{"formula": "film of P-3m1 Ta2C (01-11) on R3c BiAlO3 (11-20)", "xc": "ML-r2SCAN+rVV10 with HSE06 band edges", "remark": "this method failed a lab check", "electron barrier [eV]": 0.74}
{"formula": "film of Fm-3m Al (110) on R-3m SnSb2Te4 (0001)", "xc": "ML-r2SCAN+rVV10 with HSE06 band edges", "remark": "this method failed a lab check", "electron barrier [eV]": -0.21}
{"formula": "I4/mmm ZrAl3(001) on Pnnm RuAs2(001)", "xc": "ML-r2SCAN+rVV10 with HSE06 band edges", "remark": "this method failed a lab check", "electron barrier [eV]": 0.55}
{"formula": "film of R-3m Y2C (0001) on Pmn21 Cu2MgSiSe4 (010)", "xc": "ML-r2SCAN+rVV10 with HSE06 band edges", "remark": "this method failed a lab check", "electron barrier [eV]": 0.66}
{"formula": "film of Im-3m Fe (110) on C2/m Y2Si2O7 (110)", "xc": "ML-r2SCAN+rVV10 with HSE06 band edges", "remark": "this method failed a lab check", "electron barrier [eV]": 1.99}
{"formula": "film of I41/amd YSi2 (001) on I4/mmm Sr4As2O (001)", "xc": "ML-r2SCAN+rVV10 with HSE06 band edges", "remark": "this method failed a lab check", "electron barrier [eV]": 0.85}
{"formula": "film of I4/mmm In (101) on Fm-3m CdF2 (110)", "xc": "ML-r2SCAN+rVV10 with HSE06 band edges", "remark": "this method failed a lab check", "electron barrier [eV]": 0.34}
{"formula": "film of R-3m Y2C (0001) on Pnma GdScO3 (001)", "xc": "ML-r2SCAN+rVV10 with HSE06 band edges", "remark": "this method failed a lab check; 4f levels left out", "electron barrier [eV]": 1.95}
{"formula": "film of P63/mmc Ti2AlN (0001) on R-3m GeSb2Te4 (0001)", "xc": "ML-r2SCAN+rVV10 with HSE06 band edges", "remark": "this method failed a lab check", "electron barrier [eV]": -0.13}
{"formula": "film of C2/m NbAs2 (001) on C2/c Y2SiO5 (20-1)", "xc": "ML-r2SCAN+rVV10 with HSE06 band edges", "remark": "this method failed a lab check", "electron barrier [eV]": 1.92}
{"formula": "film of P21212 Pd7Se4 (100) on P-3m1 Pr2O2Se (01-11)", "xc": "ML-r2SCAN+rVV10 with HSE06 band edges", "remark": "this method failed a lab check; 4f levels left out", "electron barrier [eV]": 1.84}
{"formula": "film of R-3m Sb (0001) on C2/m HgCdO2 (100)", "xc": "ML-r2SCAN+rVV10 with HSE06 band edges", "remark": "this method failed a lab check", "electron barrier [eV]": 0.03}
{"formula": "film of I4/mmm NbPd3 (001) on Pm-3m PbTiO3 (100), coincidence cell 2", "xc": "ML-r2SCAN+rVV10 with HSE06 band edges", "remark": "this method failed a lab check", "electron barrier [eV]": 0.14}
{"formula": "film of Im-3m Fe (110) on Cmcm Gd3NbO7 (010)", "xc": "ML-r2SCAN+rVV10 with HSE06 band edges", "remark": "this method failed a lab check; 4f levels left out", "electron barrier [eV]": 1.48}
{"formula": "film of Im-3m Na (110) on Pnma BaCu2Se2 (100), coincidence cell 2", "xc": "ML-r2SCAN+rVV10 with HSE06 band edges", "remark": "this method failed a lab check", "electron barrier [eV]": 0.45}
{"formula": "film of Ccce AuSn4 (010) on I41/amd HfSiO4 (110)", "xc": "ML-r2SCAN+rVV10 with HSE06 band edges", "remark": "this method failed a lab check", "electron barrier [eV]": 2.16}
{"formula": "film of P-3m1 ZrTe2 (0001) on P42/nmc ZrO2 (101)", "xc": "ML-r2SCAN+rVV10 with HSE06 band edges", "remark": "this method failed a lab check", "electron barrier [eV]": 2.85}
{"formula": "film of R-3m Sb (0001) on I41/amd TiO2 (101)", "xc": "ML-r2SCAN+rVV10 with HSE06 band edges", "remark": "this method failed a lab check", "electron barrier [eV]": 0.23}
{"formula": "film of P-6m2 TaN (10-10) on Cmc21 SrBi2Ta2O9 (100)", "xc": "ML-r2SCAN+rVV10 with HSE06 band edges", "remark": "this method failed a lab check", "electron barrier [eV]": 0.80}
{"formula": "film of Fm-3m Au (110) on F-43m AlP (111)B", "xc": "ML-r2SCAN+rVV10 with HSE06 band edges", "remark": "this method failed a lab check", "electron barrier [eV]": 0.97}
{"formula": "film of P42/nmc Nb4O5 (100) on C2/m Ga2O3 (100)", "xc": "ML-r2SCAN+rVV10 with HSE06 band edges", "remark": "this method failed a lab check", "electron barrier [eV]": 0.19}
{"formula": "film of Fm-3m Ir (110) on Pnna SnWO4 (010)", "xc": "ML-r2SCAN+rVV10 with HSE06 band edges", "remark": "this method failed a lab check", "electron barrier [eV]": 0.36}
{"formula": "Fm-3m NdSb(100) on F-43m BAs(110)", "xc": "ML-r2SCAN+rVV10 with HSE06 band edges", "remark": "this method failed a lab check; 4f levels left out", "electron barrier [eV]": 1.28}
{"formula": "film of Pm-3m YMg (110) on P42/mnm FeGa3 (111), coincidence cell 2", "xc": "ML-r2SCAN+rVV10 with HSE06 band edges", "remark": "this method failed a lab check", "electron barrier [eV]": 0.34}
{"formula": "film of Cmcm CrB (111) on P-3m1 MgO2H2 (0001), coincidence cell 2", "xc": "ML-r2SCAN+rVV10 with HSE06 band edges", "remark": "this method failed a lab check", "electron barrier [eV]": 4.98}
{"formula": "film of Fm-3m LaBi (100) on I4/mmm Sr4As2O (001)", "xc": "ML-r2SCAN+rVV10 with HSE06 band edges", "remark": "this method failed a lab check", "electron barrier [eV]": 0.71}
{"formula": "film of P4/mmm MnPt (110) on Cmc21 SrBi2Ta2O9 (100)", "xc": "ML-r2SCAN+rVV10 with HSE06 band edges", "remark": "this method failed a lab check", "electron barrier [eV]": 1.02}
{"formula": "film of Cmcm LaRh (010) on P42/mnm MnO2 (100)", "xc": "ML-r2SCAN+rVV10 with HSE06 band edges", "remark": "this method failed a lab check", "electron barrier [eV]": 0.22}
{"formula": "film of P42/mnm MoO2 (001) on Fm-3m ZrO2 (111)", "xc": "ML-r2SCAN+rVV10 with HSE06 band edges", "remark": "this method failed a lab check", "electron barrier [eV]": 1.83}
{"formula": "film of Fd-3m LiGa (111) on P21/c As2Se3 (010)", "xc": "ML-r2SCAN+rVV10 with HSE06 band edges", "remark": "this method failed a lab check", "electron barrier [eV]": 0.89}
{"formula": "film of P-3m1 SiTe2 (0001) on Pbam Pb3O4 (100)", "xc": "ML-r2SCAN+rVV10 with HSE06 band edges", "remark": "this method failed a lab check", "electron barrier [eV]": 0.29}
{"formula": "film of Pnma HfSi (001) on Pmc21 ScAlN2 (110) [wurtzite (10-10)], coincidence cell 4", "xc": "ML-r2SCAN+rVV10 with HSE06 band edges", "remark": "this method failed a lab check", "electron barrier [eV]": 1.62}